Estimated by a model fitted to DFT

We ran estimated r2SCAN+rVV10 on NiMnSb(111)/W₂C(101) and found that its work of separation per unit area is 4.2 J/m².
When PdCoO₂(0001)/V₃B₂(100) is calculated with estimated r2SCAN+rVV10, the work of separation per unit area is 5.6 J/m².
We ran estimated r2SCAN+rVV10 on Co₂FeGa(100)/β-W(100) and found that its work of separation per unit area is 5.1 J/m².
When Fm-3m ThGe(100) on I4/mcm Hf2Si(001) is calculated with estimated r2SCAN+rVV10, the work of separation per unit area is 3.2 J/m².
When I4/mmm VNi3(001) on P6422 TaSi2(10-10) is calculated with estimated r2SCAN+rVV10, the work of separation per unit area is 4.3 J/m².
We ran estimated r2SCAN+rVV10 on cubic TaN(100)/Li₃Sb(100) (remark: this method failed a lab check: work of separation) and found that its work of separation per unit area is 1.1 J/m².
When CoSn₂(110)/AlTaO₄(010) is calculated with estimated r2SCAN+rVV10 (remark: this method failed a lab check: work of separation), the work of separation per unit area is 0.6 J/m².
When CuAu(110)/Nb₂AlC(0001) is calculated with estimated r2SCAN+rVV10, the work of separation per unit area is 4.4 J/m².
When LaPd₃(111)/Cu₂O(111) is calculated with estimated r2SCAN+rVV10 (remark: this method failed a lab check: work of separation), the work of separation per unit area is 2.4 J/m².
When P-6m2 TaN(10-10) on I4/m Hf5Te4(110) is calculated with estimated r2SCAN+rVV10, the work of separation per unit area is 1.5 J/m².
When MoSi₂(001)/α-W(111) is calculated with estimated r2SCAN+rVV10, the work of separation per unit area is 4.6 J/m².
We ran estimated r2SCAN+rVV10 on Be(0001) on K2NiF4-structured Sr₂TiO₄(001) (remark: this method failed a lab check: a work of adhesion's change between two substrates) and found that its interface separation energy is 1.1 J/m².